Estimated by a model fitted to DFT

When TiRe(111) (Pm-3m)/ThRh3(111) (Pm-3m) is calculated with surrogate r2SCAN+rVV10, the work per unit area to separate the interface into two free surfaces is 4.3 J/m^2.
When Bi2Te2Se(0001) (R-3m)/PbTi3O7(100) (P21/m) is calculated with surrogate r2SCAN+rVV10, the work per unit area to separate the interface into two free surfaces is 0.3 J/m^2.
When Fm-3m ScN(100) on Fd-3m Si(110) is calculated with surrogate r2SCAN+rVV10, the work per unit area to separate the interface into two free surfaces is 1.7 J/m^2.
We ran surrogate r2SCAN+rVV10 on a Zr(0001)/anti-CdI2-structured Nb2C(01−12) stack (remark: this method has passed no lab check, and failed one on pairs that react) and found that its reversible work per unit area to separate the interface into two free surfaces is 3.8 J/m^2.
When CdS(11-20) (P63mc)/In2Se3(10-10) (P61) is calculated with surrogate r2SCAN+rVV10, the work per unit area to separate the interface into two free surfaces is 0.9 J/m^2.
When TaP(001) (I41md)/LaSn3(100) (Pm-3m) is calculated with surrogate r2SCAN+rVV10, the work per unit area to separate the interface into two free surfaces is 3.5 J/m^2.
When P63/mmc Os(10-11) on Pnma Sr2Sn(100) is calculated with surrogate r2SCAN+rVV10 (remark: this method failed a lab check: work of separation), the work per unit area to separate the interface into two free surfaces is 2.1 J/m^2.
When Pb(100) (Fm-3m)/PtAl(100) (P213) is calculated with surrogate r2SCAN+rVV10, the work per unit area to separate the interface into two free surfaces is 1.7 J/m^2.
When TiW(100) (Fd-3m) [bcc (100)]/TiRe(110) (Pm-3m) is calculated with surrogate r2SCAN+rVV10, the work per unit area to separate the interface into two free surfaces is 4.8 J/m^2.
When Y3Ge5(011) (Fdd2)/YSi2(10-10) (P6/mmm) is calculated with surrogate r2SCAN+rVV10, the work per unit area to separate the interface into two free surfaces is 1.8 J/m^2.
When Al(100) (Fm-3m)/MgPSe3(0001) (R-3) is calculated with surrogate r2SCAN+rVV10 (remark: this method failed a lab check: work of separation), the work per unit area to separate the interface into two free surfaces is 0.3 J/m^2.
When V2AlC(0001) (P63/mmc)/CaHBr(001) (P4/nmm) is calculated with surrogate r2SCAN+rVV10 (remark: this method failed a lab check: work of separation), the work per unit area to separate the interface into two free surfaces is 0.4 J/m^2.
We ran surrogate r2SCAN+rVV10 on GaPO4(0001) (P3121)/IrF3(0001) (R-3c) and found that its work per unit area to separate the interface into two free surfaces is 1.9 J/m^2.
When MoO2(101) (P42/mnm)/Ru(10-11) (P63/mmc) is calculated with surrogate r2SCAN+rVV10, the work per unit area to separate the interface into two free surfaces is 3.1 J/m^2.
When Cu2ZnSnS4(001) (I-4)/Rb2Se3(010) (Cmc21) is calculated with surrogate r2SCAN+rVV10, the work per unit area to separate the interface into two free surfaces is 0.8 J/m^2.
When W(110) (Pm-3n)/VH2(111) (Fm-3m) is calculated with surrogate r2SCAN+rVV10, the work per unit area to separate the interface into two free surfaces is 4 J/m^2.
When HfGe2(021) (Cmcm)/ZrN(100) (Fm-3m) is calculated with surrogate r2SCAN+rVV10, the work per unit area to separate the interface into two free surfaces is 1.7 J/m^2.
When HfB2(11-20) (P6/mmm)/SrO2(001) (I4/mmm) is calculated with surrogate r2SCAN+rVV10 (remark: this method failed a lab check: work of separation), the work per unit area to separate the interface into two free surfaces is 5.2 J/m^2.
When AlAs(100) (F-43m)/SrO(100) (Fm-3m) is calculated with surrogate r2SCAN+rVV10, the work per unit area to separate the interface into two free surfaces is 1.2 J/m^2.
We ran surrogate r2SCAN+rVV10 on a Pd(111)/Sn-terminated orthorhombic perovskite-structured CaSnO3(010) stack (remark: this method failed a lab check: a work of adhesion's change between two substrates) and found that its reversible work per unit area to separate the interface into two free surfaces is 1.9 J/m^2.
We ran surrogate r2SCAN+rVV10 on Fm-3m YH2(110) on Pm-3m SrTl(111) and found that its work per unit area to separate the interface into two free surfaces is 1.5 J/m^2.
We ran surrogate r2SCAN+rVV10 on LaCuO3(10-14) (R-3c)/Cu3NbSe4(110) (P-43m) (remark: this method failed a lab check: work of separation) and found that its work per unit area to separate the interface into two free surfaces is 0.9 J/m^2.
We ran surrogate r2SCAN+rVV10 on YCu5(10-10) (P6/mmm)/V(100) (Im-3m) and found that its work per unit area to separate the interface into two free surfaces is 3.4 J/m^2.
We ran surrogate r2SCAN+rVV10 on TiO(20-1) (C2/m)/Ca2AsI(10-14) (R-3m) (remark: this method failed a lab check: work of separation) and found that its work per unit area to separate the interface into two free surfaces is 0.8 J/m^2.
We ran surrogate r2SCAN+rVV10 on Ir(100) (Fm-3m)/CuRhO2(01-12) (R-3m) (remark: this method failed a lab check: work of separation) and found that its work per unit area to separate the interface into two free surfaces is 3.1 J/m^2.
When a Cu(001)/SiC(110) (zinc blende type) stack is calculated with surrogate r2SCAN+rVV10 (remark: this method failed its lab check), the reversible work per unit area to separate the interface into two free surfaces is 2.9 J/m^2.
When Pt2Si(100) (I4/mmm)/Bi(01-15) (R-3m) is calculated with surrogate r2SCAN+rVV10, the work per unit area to separate the interface into two free surfaces is 1.4 J/m^2.
We ran surrogate r2SCAN+rVV10 on Ta2B(001) (I4/mcm)/Mo2GaC(0001) (P63/mmc) and found that its work per unit area to separate the interface into two free surfaces is 5.8 J/m^2.
We ran surrogate r2SCAN+rVV10 on HfTe2(0001) (P-3m1)/Hf2Si(001) (I4/mcm) and found that its work per unit area to separate the interface into two free surfaces is 1.8 J/m^2.
When I4/m Nb4N5(100) on Pmmn Cu3Al(001) is calculated with surrogate r2SCAN+rVV10, the work per unit area to separate the interface into two free surfaces is 2.1 J/m^2.
When NdGa2(0001) (P6/mmm)/Ag2BaSnSe4(010) (I222) is calculated with surrogate r2SCAN+rVV10 (remark: this method failed a lab check: work of separation), the work per unit area to separate the interface into two free surfaces is 2.3 J/m^2.
When PdCu3(110) (Pm-3m)/Er2O2Se(01-11) (P-3m1) is calculated with surrogate r2SCAN+rVV10 (remark: this method failed a lab check: work of separation), the work per unit area to separate the interface into two free surfaces is 1.4 J/m^2.